formula; symmetry; case; method; remark; result
orthorhombic IrCoMo; Pnma; -; ML-GGA-PBEsol; -; bulk elastic modulus 320 GPa
orthorhombic ScPdZnF7; C2221; -; ML-r²SCAN; -; formation energy from the elements -2.88 eV atom⁻¹
monoclinic SnNH3Cl2; Cm; -; ML-rev-vdW-DF2; -; formation energy from the elements -0.73 eV atom⁻¹
monoclinic AuSr4Ge2; Pm; -; ML-r2SCAN+rVV10; -; free-carrier plasma frequency 1.50 eV
orthorhombic Pd3Rb3K3Br4Cl8; Amm2; -; ML-r2SCAN+rVV10; -; G 7.4 GPa
Sr2PrInSe5; Cmc21; -; ML-r2SCAN+rVV10, without spin-orbit coupling, averaged at 300 K; -; direction-averaged hole mass 1.07 m_0
Zr7TaNiAs4P2; P4mm; -; ML-PBEsol + SOC; -; resistivity ρ at 300 K 39.6 micro-ohm cm
Pt3Sn gate electrode on Al2O3; -; -; ML-r²SCAN; "a learned potential made the glass; this method failed a lab check"; metal gate effective work function 4.98 eV
tetragonal In2BaSi2; P42/m; -; ML-r²SCAN; -; formation energy from the elements -0.30 eV atom⁻¹
monoclinic C2H5NaO6P2Zn; P21/c; substitutional F impurity at the O site (F(O)); ML-r2SCAN+rVV10 with HSE06 band edges; further charges may be stable; acceptor ionization energy (0/−) 4.50 eV
orthorhombic SnHfO4; Pnc2; -; ML-r²SCAN; -; high-frequency dielectric constant 4.20
rhombohedral NaSn2P3O12; R-3c; substitutional Al impurity at the Sn site (Al(Sn)); an ML model of the study of a defect (r2SCAN, against HSE06's band edges, with one trapped carrier's self-interaction removed); further charges may be stable; formation energy of the defect with the Fermi level at mid-gap, under growth conditions that favour it 0.51 eV
tetragonal CuGa2O4; P4/ncc; migration of the Cu vacancy, ion charge: 2, path: the easiest; ML-HSE06 on a learned potential's paths; -; migration barrier 1.45 eV
trigonal Fe3Ti5; P-3m1; -; ML-r²SCAN; -; free-carrier plasma frequency 3.20 eV
monoclinic Au24Fe3Zn10Sc3; C2/m; neutral Sc vacancy (V(Sc)), Sc-rich; ML-r²SCAN; -; formation energy E_f 2.83 eV
tetragonal Ni5Sc3B2; P4/mbm; -; ML-r²SCAN; without LO-TO splitting; highest Γ-point phonon frequency 619 cm-1